Surrogate-model predictions

Fm-3m YP(100) on P4/nmm TaMoN(001)
functional: ML-r²SCAN+rVV10
work of separation: 1.23 J/m²

Pnma NiGe(001) on R-3m RbErO2(10-14)
functional: ML-r²SCAN+rVV10
remark: this method failed a lab check: work of separation
work of separation: 1.13 J/m²

Pd₃Sn(111) (Pm3̄m)/Ba₂SnO₄(001) (I4/mmm) stack
functional: ML-r²SCAN+rVV10
remark: this method failed a lab check: work of separation
work of separation: 0.72 J/m²

Nb₃Sn(110) (Pm3̄n)/Sb₂Te(0001) (P3̄m1) stack
functional: ML-r²SCAN+rVV10
work of separation: 3.05 J/m²

Ta(110) (Im3̄m)/Ti₅Si₃(101̄0) (P6₃/mcm) stack
functional: ML-r²SCAN+rVV10
work of separation: 4.51 J/m²

RbDyO₂(0001) (R3̄m)/CaSO₄(100) (Cmcm) stack
functional: ML-r²SCAN+rVV10
work of separation: 0.35 J/m²

Pm-3m TbHg(110) on I-42d AgGaS2(101)
functional: ML-r²SCAN+rVV10
remark: this method failed a lab check: work of separation
work of separation: 1.85 J/m²

Sb(0001) (R3̄m)/ThN(100) (Fm3̄m) stack
functional: ML-r²SCAN+rVV10
work of separation: 1.16 J/m²

ScPd₃(111) (Pm3̄m)/PrMg(111) (Pm3̄m) stack
functional: ML-r²SCAN+rVV10
work of separation: 2.92 J/m²

K₂Pt(111) (Fm3̄m)/InF₃(0001) (R3̄c) stack
functional: ML-r²SCAN+rVV10
work of separation: 1.05 J/m²

CoGe(001) (C2/m)/YH₂(111) (Fm3̄m) stack
functional: ML-r²SCAN+rVV10
work of separation: 2.43 J/m²

Be(0001) (P6₃/mmc)/Sr₂PdO₃(001) (Immm) stack
functional: ML-r²SCAN+rVV10
remark: this method failed a lab check: work of separation
work of separation: 1.14 J/m²

Pd₄S(100) (P4̄2₁c)/BaSrTi₂O₆(100) (I4mm) [perovskite (110)] stack
functional: ML-r²SCAN+rVV10
remark: this method failed a lab check: work of separation
work of separation: 1.22 J/m²

R3m InSe(0001) on R-3m KNdS2(0001)
functional: ML-r²SCAN+rVV10
work of separation: 0.23 J/m²

TiSi(001) (Pnma)/SiC₂N₄(110) (Pn3̄m) stack
functional: ML-r²SCAN+rVV10
remark: this method failed a lab check: work of separation
work of separation: 0.7 J/m²

Lu₂Ti₂O₇(100) (Fd3̄m)/TaON(100) (P2₁/c) stack
functional: ML-r²SCAN+rVV10
work of separation: 1.81 J/m²

TaN(112̄0) (P6̄2m)/Hf₃Al₃C₅(0001) (P6₃/mmc) stack
functional: ML-r²SCAN+rVV10
work of separation: 3.47 J/m²

Sc₅Si₃(0001) (P6₃/mcm)/CaO(100) (Fm3̄m) stack
functional: ML-r²SCAN+rVV10
remark: this method failed a lab check: work of separation
work of separation: 1.29 J/m²

YPt₂(100) (Fd3̄m)/Zr₅Si₃(101̄0) (P6₃/mcm) stack
functional: ML-r²SCAN+rVV10
work of separation: 3.41 J/m²

Sn(110) (I4₁/amd)/Ba₃In₂O₆(001) (I4/mmm) stack
functional: ML-r²SCAN+rVV10
remark: this method failed a lab check: work of separation
work of separation: 0.78 J/m²

Pnnm Zr2Se(010) on I41/amd Sn(101)
functional: ML-r²SCAN+rVV10
work of separation: 2.17 J/m²

FeNi₃(111) (Pm3̄m)/GeTe(100) (Fm3̄m) stack
functional: ML-r²SCAN+rVV10
remark: this method failed a lab check: work of separation
work of separation: 2.38 J/m²

NbRu(110) (P4/mmm)/Nb₂B₃(111) (Cmcm) stack
functional: ML-r²SCAN+rVV10
work of separation: 4.43 J/m²

Ba₂ZnN₂(101) (I4/mmm)/Ag₂GeS₃(100) (Cmc2₁) stack
functional: ML-r²SCAN+rVV10
work of separation: 0.96 J/m²

ZnTe(100) (F4̄3m)/LiRhO₂(101̄4) (R3̄m) stack
functional: ML-r²SCAN+rVV10
work of separation: 1.15 J/m²

TaGe₂(101̄0) (P6₂22)/CuAu₃(100) (Pm3̄m) stack
functional: ML-r²SCAN+rVV10
work of separation: 2.7 J/m²

CuAu₃(111) (Pm3̄m)/LaPt₂(111) (Fd3̄m) stack
functional: ML-r²SCAN+rVV10
work of separation: 2.82 J/m²

Ge(100) (Fd3̄m)/Ga₂AsP(001) (P4̄m2) [zincblende (100)] stack
functional: ML-r²SCAN+rVV10
work of separation: 1.27 J/m²

ZrB₂(0001) (P6/mmm)/Ca₂Pt₃O₈(0001) (R3̄m) stack
functional: ML-r²SCAN+rVV10
remark: this method failed a lab check: work of separation
work of separation: 7.56 J/m²

La(111) (Fm3̄m)/Pt₃Ge₂(100) (Pnma) stack
functional: ML-r²SCAN+rVV10
work of separation: 3.96 J/m²

P63/mcm Hf5Al3N(0001) on Pm-3m CoGa(111)
functional: ML-r²SCAN+rVV10
work of separation: 4.51 J/m²

Sn(100) (I4₁/amd)/AlNbO₄(001) (C2/m) stack
functional: ML-r²SCAN+rVV10
remark: this method failed a lab check: work of separation
work of separation: 0.32 J/m²